Read every value below as a machine-learned estimate of what the stated method would give, not as a calculation or measurement. Some random noise has been added.

This section concerns a single N atom replacing Si in the interfacial region of Sc0.9Hf0.1O1.55/silicon (100) (remark: an idealized interface; a learned potential made the glass), whose segregation energy in surrogate r2SCAN meta-GGA is -1.97 eV.
We consider the Li_Sn–Mn_i complex in α-tin(II) oxide, for which the surrogate HSE06 hybrid DFT binding energy (positive = bound) for neutral pair from neutral constituents is about -0.1 eV.
What does surrogate r2SCAN meta-GGA give for the relaxed work of separation of the palladium (001)/β-silicon nitride-type silicon nitride (0001) interface with S at an areal density of 12.0 nm^-2 (remark: not checked against measurements)? 0.7 J/m².
Based on surrogate r2SCAN+rVV10, the interfacial work of separation for tungsten (110)/Ta-terminated tungsten carbide-type tantalum nitride (10-12) with 5.8 atoms/nm² of S between film and substrate (remark: this method has passed no lab check, and failed one on pairs that react) is estimated at about 3.2 J/m².
According to surrogate HSE06 hybrid DFT, the complex binding energy (> 0 is attractive) for neutral defects for interstitial Au next to interstitial Ni in anatase TiO2 (I41/amd) equals about 1.53 eV.
Going by surrogate r2SCAN meta-GGA, the relaxed work of separation (impurity left on the energetically preferred surface) for tin (100) deposited over 4.9 atoms/nm² of C on lithium niobate (11-20) (remark: not checked against measurements) should be about 0.20 J/m².
Note on interstitial Hf next to interstitial W in diamond-cubic Ge (Fd-3m): E_b (positive means attraction) for neutral defects with surrogate HSE06 hybrid DFT is 1.67 eV.
What does surrogate r2SCAN meta-GGA give for the bulk-to-interface segregation energy of one P atom in place of a host Si atom placed at the nickel monosilicide-on-SiGe (110) interface (remark: an idealized interface)? about -0.7 eV.
The value we adopt for the surrogate HSE06 hybrid DFT pairing energy (energy released on pairing) for neutral pair from neutral constituents of Si substituting for O neighboring P substituting for O (SiO–PO) in IGZO (No. 10, long-range-ordered alloy) is 2.2 eV.
If you need the work of separation (relaxed separated slabs minus the joined interface, per unit area, with the impurity on its preferred side) for the tin (100)/titanium monosilicide (210) stack with 12.4 S atoms per square nanometre between the layers (remark: this method has passed no lab check, and failed one on pairs that react), surrogate r2SCAN+rVV10 gives about 0.94 J/m².
Surrogate HSE06 hybrid DFT | the Si_Zn–Ag_Zn complex in zinc oxide ZnO | E_b for neutral pair from neutral constituents (energy cost of separating the pair) | 3.3 eV
Note that the surrogate HSE06 hybrid DFT interstitial-to-cluster binding energy for the defect in diamond-cubic germanium made by adding one Na atom in an interstitial position to a vacancy with two Al on neighbouring lattice sites (remark: all defects neutral) is 1.1 eV.
The interstitial trapping energy (energy before capture minus energy after, neutral charge states throughout) obtained with surrogate HSE06 hybrid DFT for the Ag interstitial bound to a complex of one vacancy and four B on adjoining lattice sites in diamond-cubic Ge (Fd-3m) is 3.6 eV.
For the complex formed by a missing O atom and vanadium substituting for Cu in Cu2O (Pn-3m), the binding energy (neutral pair from neutral constituents, > 0 is attractive) at the surrogate HSE06 hybrid DFT level of theory is 0.7 eV.
The surrogate r2SCAN meta-GGA result for the segregation energy (final minus initial energy as the dopant leaves the semiconductor interior for the best interface site) of the F_i defect where PdIn meets germanium (100) (remark: an idealized interface) is -0.9 eV.
Checked the surrogate r2SCAN+rVV10 work of adhesion (energy per area to part the interface into relaxed surfaces, leaving the impurity where the energy is lower) for the platinum (001)/bismuth oxychloride (001) stack with 2.6e14 atoms/cm² of Cl between the layers (remark: this method failed a lab check: a work of adhesion's change between two substrates) and got about 0.4 J/m².
This section concerns the Nb_i defect at an interface site in the sodium (bcc)/SiGe (100) stack (remark: an idealized interface), whose interfacial dopant segregation energy in surrogate r2SCAN meta-GGA is -0.42 eV.
